Values estimated by a neural network for materials that may not exist

Within ML-r²SCAN+rVV10, DyAg(C2O4)(SO4)·H2O (space group C2/m, no. 12) is found to have an energy offset of the second conduction band from the first of 0.06 eV.

Within ML-r²SCAN, CdGa2O6Sn (space group R3, no. 146) is found to have an energy offset of the second conduction band from the first of 4.23 eV.

AsBi3Se6 (space group Cmc21, no. 36) was studied in ML-r²SCAN+rVV10, where its energy offset of the second conduction band from the first equals 0.07 eV.

Within ML-r²SCAN, K2TaSbO6 (space group Fm-3m) is found to have an energy offset of the second conduction band from the first of 1.08 eV.

Within ML-r²SCAN, CsF5RbSb (space group Cmcm, no. 63) is found to have an energy offset of the second conduction band from the first of 0.09 eV.

Within ML-r²SCAN, O14Ra2SnSrTc2W (space group P-1, no. 2) is found to have an energy offset of the second conduction band from the first of 0.06 eV.

AtBiCa4O2 (space group I4/mmm, no. 139) was studied in ML-r²SCAN+rVV10, where its energy offset of the second conduction band from the first equals 0.18 eV.

Lu4O14S3Sr3 (space group R-3, no. 148) was studied in ML-r²SCAN, where its energy offset of the second conduction band from the first equals 0.14 eV.